Surrogate-model predictions

estimated r²SCAN+rVV10 gives the TmTl(110)/IrO2(101) interface an ideal work of separation of 3.78 J/m^2. estimated r²SCAN+rVV10 gives the hexagonal ZnS(10-10)/Tm2O2S(0001) interface an ideal work of separation of 0.83 J/m^2. estimated r²SCAN+rVV10 predicts that the TmAu(100)/Y2C3(110) interface has an ideal work of separation of 2.64 J/m^2. estimated r²SCAN+rVV10 gives the CoSi(100)/Nb3Te(110) interface an ideal work of separation of 4.64 J/m^2. estimated r²SCAN+rVV10 predicts that the NiB(111)/Pt2Si3(10-10) interface has an ideal work of separation of 2.23 J/m^2. estimated r²SCAN+rVV10 predicts that Ca(111) deposited on RhSi(110) (FeSi structure) (remark: this method has passed no lab check, and failed one on pairs that react) has an ideal work of separation of 2.56 J/m^2. estimated r²SCAN+rVV10 predicts that the FePt(001)/TiTc(100) interface has an ideal work of separation of 4.99 J/m^2. estimated r²SCAN+rVV10 gives the Na(110)/LaScO3(100) interface (remark: this method failed a lab check: work of separation) an ideal work of separation of 0.68 J/m^2. estimated r²SCAN+rVV10 gives I4/m Ti4O5(101) on I4/mmm TiGa3(101) an ideal work of separation of 2.97 J/m^2. estimated r²SCAN+rVV10 gives P6/mmm HfB2(10-11) on Pnma SrSnO3(010) (remark: this method failed a lab check: work of separation) an ideal work of separation of 2.67 J/m^2. estimated r²SCAN+rVV10 predicts that the Mo5Si3(101)/LiPd(10-11) interface has an ideal work of separation of 2.84 J/m^2. estimated r²SCAN+rVV10 gives the NbIr3(100)/SrMg2As2(0001) interface (remark: this method failed a lab check: work of separation) an ideal work of separation of 2.51 J/m^2.